Surrogate-model predictions (not simulated directly)

ML-HSE06 gives a Cu-on-vanadium antisite (Cu_V) in orthorhombic Cu₃VTe₂S₂ (#22) (remark: further charges may be stable) a (+/0) CTL above the VBM of 0.01 eV. ML-r²SCAN with HSE06 band edges predicts that an O vacancy (VO) in tetragonal PrAsO₄ (praseodymium orthoarsenate) (#141) (remark: further charges may be stable; 4f levels left out) has a (+/0) CTL above the VBM of 1.81 eV. ML-r²SCAN+rVV10 with HSE06 band edges predicts that an O vacancy (VO) in cubic antiperovskite Li₃OI (remark: further charges may be stable) has a (+/0) CTL above the VBM of 3.16 eV. ML-r²SCAN+rVV10 with HSE06 band edges gives Al incorporated on the Zn sublattice (AlZn) in cubic ordered Cd₀.₂₅Zn₀.₇₅Te (#215) (remark: further charges may be stable) a (+/0) CTL above the VBM of 2.03 eV. ML-DD-RSH-CAM predicts that Ag incorporated on the Al sublattice (AgAl) in monoclinic GaAl₂As₃ (#9) (remark: further charges may be stable) has a (+/0) CTL above the VBM of 0.12 eV. ML-r²SCAN with HSE06 band edges predicts that Bi incorporated on the Mg sublattice (BiMg) in monoclinic MgSiAsP (#9) (remark: further charges may be stable) has a (+/0) CTL above the VBM of 1.62 eV. ML-r²SCAN+rVV10 with HSE06 band edges gives the S self-interstitial (Sᵢ) in orthorhombic NiSc₂S₄ (#74) (remark: further charges may be stable) a (+/0) CTL above the VBM of 0.41 eV. ML-r²SCAN with HSE06 band edges predicts that N incorporated on the O sublattice (NO) in triclinic BaZnBr₂O₇ (#2) (remark: further charges may be stable) has a (+/0) CTL above the VBM of 1.79 eV.